Ru3Sr on amorphous ZrO2 was studied in ML-DFT (r2SCAN) (remark: a learned potential made the glass), where its W_sep (unrelaxed) equals 2.42 J m⁻².
largely disordered Mg3Mo on amorphous Al2O3 was studied in ML-DFT (r2SCAN) (remark: a learned potential made the glass), where its W_sep (unrelaxed) equals 2.49 J m⁻².
Sc₃Mn deposited on HfO₂ was studied in ML-DFT (r2SCAN) (remark: a learned potential made the glass), where its W_sep (unrelaxed) equals 3.98 J m⁻².
Within ML-DFT (r2SCAN), Mo3Ru on amorphous HfO2 (remark: a learned potential made the glass) is found to have a W_sep (unrelaxed) of 2.72 J m⁻².
Within ML-DFT (r2SCAN), TiSi on amorphous ZrO2 with 4.5 O/nm² between them (remark: a learned potential made the glass) is found to have a W_sep (unrelaxed) of 3.52 J m⁻².
Within ML-DFT (r2SCAN), crystalline Hf₃NiN₄ deposited on ZrO₂, with 4.5 interfacial O atoms per nm² (remark: a learned potential made the glass) is found to have a W_sep (unrelaxed) of 5.24 J m⁻².
crystalline Ru₃Ti deposited on HfO₂, with 4.5 interfacial O atoms per nm² was studied in ML-DFT (r2SCAN) (remark: a learned potential made the glass), where its W_sep (unrelaxed) equals 3.16 J m⁻².
Within ML-DFT (r2SCAN), InGa on amorphous SiO2 (remark: a learned potential made the glass) is found to have a W_sep (unrelaxed) of 0.10 J m⁻².
Within ML-DFT (r2SCAN), Al₃Ta deposited on ZrO₂, with 4.5 interfacial O atoms per nm² (remark: a learned potential made the glass) is found to have a W_sep (unrelaxed) of 2.89 J m⁻².
crystalline IrW deposited on SiO₂ was studied in ML-DFT (r2SCAN) (remark: a learned potential made the glass), where its W_sep (unrelaxed) equals 1.42 J m⁻².
crystalline Cu₃Zn deposited on Al₂O₃ was studied in ML-DFT (r2SCAN) (remark: a learned potential made the glass), where its W_sep (unrelaxed) equals 0.81 J m⁻².
Within ML-DFT (r2SCAN), largely disordered La deposited on HfSiO₄, with 7 interfacial O atoms per nm² (remark: a learned potential made the glass) is found to have a W_sep (unrelaxed) of 2.92 J m⁻².
CoTi deposited on HfO₂ was studied in ML-DFT (r2SCAN) (remark: a learned potential made the glass), where its W_sep (unrelaxed) equals 3.41 J m⁻².
La₃Ti deposited on ZrO₂ was studied in ML-DFT (r2SCAN) (remark: a learned potential made the glass), where its W_sep (unrelaxed) equals 3.92 J m⁻².
Within ML-DFT (r2SCAN), AlSi₃ deposited on Al₂O₃ (remark: a learned potential made the glass) is found to have a W_sep (unrelaxed) of 2.01 J m⁻².
Within ML-DFT (r2SCAN), Zn on amorphous Al2O3 (remark: a learned potential made the glass) is found to have a W_sep (unrelaxed) of 0.72 J m⁻².
crystalline Ti₃CaN₄ deposited on HfO₂ was studied in ML-DFT (r2SCAN) (remark: a learned potential made the glass), where its W_sep (unrelaxed) equals 1.96 J m⁻².
VW deposited on SiO₂ was studied in ML-DFT (r2SCAN) (remark: a learned potential made the glass), where its W_sep (unrelaxed) equals 2.29 J m⁻².
AlMn deposited on ZrO₂ was studied in ML-DFT (r2SCAN) (remark: a learned potential made the glass), where its W_sep (unrelaxed) equals 2.05 J m⁻².
BiHf deposited on HfO₂ was studied in ML-DFT (r2SCAN) (remark: a learned potential made the glass), where its W_sep (unrelaxed) equals 1.54 J m⁻².
crystalline PdW deposited on HfO₂ was studied in ML-DFT (r2SCAN) (remark: a learned potential made the glass), where its W_sep (unrelaxed) equals 2.41 J m⁻².
Within ML-DFT (r2SCAN), crystalline Ir₃Cu deposited on Al₂O₃ (remark: a learned potential made the glass) is found to have a W_sep (unrelaxed) of 1.23 J m⁻².
Ti₃Co deposited on SiO₂ was studied in ML-DFT (r2SCAN) (remark: a learned potential made the glass), where its W_sep (unrelaxed) equals 2.95 J m⁻².
Within ML-DFT (r2SCAN), crystalline MgYC₂ deposited on ZrO₂ (remark: a learned potential made the glass) is found to have a W_sep (unrelaxed) of 3.27 J m⁻².
crystalline Co₃BeN₄ deposited on Al₂O₃, with 4.5 interfacial O atoms per nm² was studied in ML-DFT (r2SCAN) (remark: a learned potential made the glass), where its W_sep (unrelaxed) equals 2.56 J m⁻².
Within ML-DFT (r2SCAN), crystalline Hf₃ZrN₄ deposited on ZrO₂ (remark: a learned potential made the glass) is found to have a W_sep (unrelaxed) of 2.94 J m⁻².
Hf₃Fe deposited on SiO₂ was studied in ML-DFT (r2SCAN) (remark: a learned potential made the glass), where its W_sep (unrelaxed) equals 2.94 J m⁻².
Within ML-DFT (r2SCAN), largely disordered CaCd deposited on Al₂O₃, with 2 interfacial O atoms per nm² (remark: a learned potential made the glass) is found to have a W_sep (unrelaxed) of 2.88 J m⁻².
Within ML-DFT (r2SCAN), crystalline W₃VN₄ deposited on HfO₂, with 4.5 interfacial O atoms per nm² (remark: a learned potential made the glass) is found to have a W_sep (unrelaxed) of 4.02 J m⁻².
crystalline Ir deposited on HfSiO₄ was studied in ML-DFT (r2SCAN) (remark: a learned potential made the glass), where its W_sep (unrelaxed) equals 0.74 J m⁻².
Within ML-DFT (r2SCAN), crystalline W3TiN4 on amorphous ZrO2 with 4.5 O/nm² between them (remark: a learned potential made the glass) is found to have a W_sep (unrelaxed) of 4.60 J m⁻².
crystalline MoC on amorphous Al2O3 with 7 O/nm² between them was studied in ML-DFT (r2SCAN) (remark: a learned potential made the glass), where its W_sep (unrelaxed) equals 1.81 J m⁻².